Machine-learning estimates for materials that may not exist (not simulated directly):

ML-r2SCAN+rVV10 with HSE06 band edges predicts that NaHF2(01-12) on La2O2S(0001) has a conduction band offset of the film with respect to the substrate of 0.8 eV.
ML-r2SCAN+rVV10 with HSE06 band edges gives Sb2Te3(0001) on CdCN2(01-12) a conduction band offset of the film with respect to the substrate of -2.8 eV.
ML-r2SCAN+rVV10 with HSE06 band edges predicts that cubic GeTe(100) on Sr2Si(001) has a conduction band offset of the film with respect to the substrate of -0.2 eV.
ML-r2SCAN+rVV10 with HSE06 band edges predicts that YOF(01-12) on Zr3GeO8(001) has a conduction band offset of the film with respect to the substrate of 1.1 eV.
ML-r2SCAN+rVV10 with HSE06 band edges predicts that ScAlO3(100) on SiGe(110) has a conduction band offset of the film with respect to the substrate of 1.2 eV.
ML-r2SCAN+rVV10 with HSE06 band edges predicts that P-3m1 Ag2BaS2(0001) on F-43m GaAs(111)B has a conduction band offset of the film with respect to the substrate of -0.6 eV.
ML-r2SCAN+rVV10 with HSE06 band edges gives BeS(110) on CaHCl(001) a conduction band offset of the film with respect to the substrate of -0.7 eV.
ML-r2SCAN+rVV10 with HSE06 band edges predicts that WS2(0001) on Ag2ZnSnS4(001) has a conduction band offset of the film with respect to the substrate of -0.1 eV.
ML-r2SCAN+rVV10 with HSE06 band edges gives P42/nmc HfO2(001) on R-3m KErS2(0001) (remark: 4f levels left out) a conduction band offset of the film with respect to the substrate of -2.5 eV.
ML-r2SCAN+rVV10 with HSE06 band edges predicts that CsPbCl3(100) on AlInP2(100) [zincblende (110)] has a conduction band offset of the film with respect to the substrate of -0.8 eV.
ML-r2SCAN+rVV10 with HSE06 band edges gives ThCl4(100) on AgGaS2(101) a conduction band offset of the film with respect to the substrate of 0.4 eV.
ML-r2SCAN+rVV10 with HSE06 band edges gives Sb2S3(100) on Ba2SnO4(001) a conduction band offset of the film with respect to the substrate of -2.3 eV.
ML-r2SCAN+rVV10 with HSE06 band edges gives GdGaO3(110) on Ge(111) (remark: 4f levels left out) a conduction band offset of the film with respect to the substrate of 1.3 eV.
ML-r2SCAN+rVV10 with HSE06 band edges gives P42/mnm FeGa3(111) on R-3m CuInO2(01-12) a conduction band offset of the film with respect to the substrate of 0.1 eV.
ML-r2SCAN+rVV10 with HSE06 band edges predicts that YCuS2(100) on PbTe(100) has a conduction band offset of the film with respect to the substrate of 1.2 eV.
ML-r2SCAN+rVV10 with HSE06 band edges predicts that Nd2S3(100) on AlInP2(112) [zincblende (110)] (remark: 4f levels left out) has a conduction band offset of the film with respect to the substrate of -1.6 eV.
ML-r2SCAN+rVV10 with HSE06 band edges predicts that Pnma CaZrO3(100) on Ama2 Sr2SnS4(100) has a conduction band offset of the film with respect to the substrate of 1.1 eV.
ML-r2SCAN+rVV10 with HSE06 band edges gives KO(111) on GaAs(111)A, coincidence cell 2 a conduction band offset of the film with respect to the substrate of 2.5 eV.
ML-r2SCAN+rVV10 with HSE06 band edges predicts that P42/nmc ZrO2(100) on I-42d CuInSe2(103) has a conduction band offset of the film with respect to the substrate of 1.7 eV.
ML-r2SCAN+rVV10 with HSE06 band edges gives AgYTe2(100) on SnO2(100), coincidence cell 2 a conduction band offset of the film with respect to the substrate of 1.9 eV.
ML-r2SCAN+rVV10 with HSE06 band edges gives Zn3P2(001) on NaBiO3(0001) a conduction band offset of the film with respect to the substrate of 1.8 eV.
ML-r2SCAN+rVV10 with HSE06 band edges predicts that SnO2(101) on BiOI(001) has a conduction band offset of the film with respect to the substrate of -0.2 eV.
ML-r2SCAN+rVV10 with HSE06 band edges predicts that KAuO2(001) on Cu3TaTe4(110) has a conduction band offset of the film with respect to the substrate of 0.6 eV.
ML-r2SCAN+rVV10 with HSE06 band edges predicts that KN3(112) on RbBr(100) has a conduction band offset of the film with respect to the substrate of 1.0 eV.
ML-r2SCAN+rVV10 with HSE06 band edges gives LiAlSi(110) on Na3AgO2(011), coincidence cell 2 a conduction band offset of the film with respect to the substrate of -0.3 eV.
ML-r2SCAN+rVV10 with HSE06 band edges predicts that LaOBr(001) on MnO2(110) has a conduction band offset of the film with respect to the substrate of 3.6 eV.
ML-r2SCAN+rVV10 with HSE06 band edges gives P-4m2 InGaAs2(112) [zincblende (110)] on Cmc21 BaZnF4(010) a conduction band offset of the film with respect to the substrate of -1.5 eV.
ML-r2SCAN+rVV10 with HSE06 band edges predicts that LaCuO2(01-12) on Cu3NbSe4(110) has a conduction band offset of the film with respect to the substrate of 1.0 eV.
ML-r2SCAN+rVV10 with HSE06 band edges gives Rb2O(110) on BAs(110) a conduction band offset of the film with respect to the substrate of 0.9 eV.
ML-r2SCAN+rVV10 with HSE06 band edges gives Pnma SrGd2O4(001) on I-42d AgGaTe2(101) (remark: 4f levels left out) a conduction band offset of the film with respect to the substrate of 2.0 eV.
ML-r2SCAN+rVV10 with HSE06 band edges predicts that NaBr(100) on SrZnO2(101) has a conduction band offset of the film with respect to the substrate of 0.8 eV.
ML-r2SCAN+rVV10 with HSE06 band edges gives P21/c XeF4(10-2) on P-3m1 MgI2(0001) a conduction band offset of the film with respect to the substrate of -2.5 eV.